Machine-learning estimates, not calculations

Fm-3m Rb2TeCl6(111) on P3121 BiPO4(10-10) was studied in ML-r2SCAN+rVV10, where its work of separation per unit area equals 0.3 J m⁻².
Within ML-r2SCAN+rVV10, Ti2N(111) covered by SrMg(110) is found to have a work of separation per unit area of 1.76 J m⁻².
ZrNi3(0001) covered by V3S(101) was studied in ML-r2SCAN+rVV10, where its work of separation per unit area equals 3.62 J m⁻².
ScTe(10-10) covered by Ni3Sn4(20-1) was studied in ML-r2SCAN+rVV10, where its work of separation per unit area equals 1.14 J m⁻².